Estimated by a model fitted to DFT

formula; functional; remark; work per unit area to separate the interface into two free surfaces [J m-2]
RuAl (111) (Pm3̄m) on top of Bi₂Te₂Se (0001) (R3̄m); ML-predicted r²SCAN+rVV10; this method failed a lab check: work of separation; 2.52